Approximate values from a learned model for possibly hypothetical materials (not simulated directly)

(100)-oriented ordered Ba3Sb1.5As0.5 surface (space group No. 14), from the bulk band edges by ML-HSE06 => E_vac − E_VBM 3.18 eV
(02-3)-oriented C10H8F3LiN4O surface (space group No. 2), from the bulk band edges by ML-r2SCAN+rVV10 => E_vac − E_VBM 6.19 eV
(110)-oriented AlYB2O6 surface (space group No. 15), from the bulk band edges by ML-HSE06 => E_vac − E_VBM 8.63 eV
(010)-oriented CsCaF3 surface (space group No. 62), from the bulk band edges by ML-HSE06 => E_vac − E_VBM 8.45 eV
(001)-oriented VZn2BiS6 surface (space group No. 2), from the bulk band edges by ML-HSE06 => E_vac − E_VBM 6.46 eV
Ca2HfS4 (space group Cmmm), (010) surface, from the bulk band edges by ML-HSE06 => E_vac − E_VBM 6.42 eV
germanium(IV) oxide (GeO2) (space group No. 96), (101) face, from the bulk band edges by ML-HSE06 => E_vac − E_VBM 9.67 eV
(100)-oriented AcKS2 surface (space group No. 33), from the bulk band edges by ML-HSE06 => E_vac − E_VBM 5.15 eV